Calculated results with some random noise added

1. monoclinic HfO2 [P21/c], S_O-F_i complex: approximate HSE06 (remark: S_O–F_i can rearrange into a lower defect; F_i can rearrange into a lower defect) binding energy (attraction positive) for S_O(0) + F_i(-1) → S_O–F_i(-1) 0.33 eV
2. wurtzite GaN [P63mc], P_N-P_N pair: approximate HSE06 binding energy of the 0 complex 0.03 eV
3. sapphire (Al2O3), Ga on Al's site next to interstitial Cu: approximate HSE06 (remark: the host may rearrange around Ga_Al–Cu_i(-1)) transition level above valence band (+1/-1) 6.35 eV
4. 4H-silicon carbide, complex formed by boron substituting for silicon and vanadium substituting for silicon: approximate HSE06 transition level below conduction band (0/-1) 0.91 eV
5. monoclinic ZrO2, complex of chlorine on the oxygen site and a hydrogen atom at an interstitial site: approximate HSE06 transition level above valence band (+4/+2) 0.3 eV
6. BN [F-43m], nearest-neighbor pair of a V_B vacancy and an O_N substitution: approximate HSE06 energy of the 0/-1 transition below the conduction band bottom 3.52 eV
7. diamond cubic Si [Fd-3m], Pt on Si's site: approximate HSE06 ε(+2/+1) referenced to the valence band edge 0.07 eV